Predictions of a model fitted to DFT for known or invented materials (not simulated directly):

ML-r²SCAN predicts that ThSi2N4 (Pnma, #62) has a refractive index of 2.39.